Estimates, from a fitted model

compound | ML-estimated formation enthalpy [eV/atom]
AgRu, 0.38
Ce2EuAgSbTe6, -1.20
Ce2B3Pt3, -0.79
AgYbF4, -3.19
Mo1.11Pt0.89, -0.28
NbPd1.9Pt0.1, -0.39
Nd2(SeS4)3(H2S)9, -0.41
Sr2As2O7, -2.39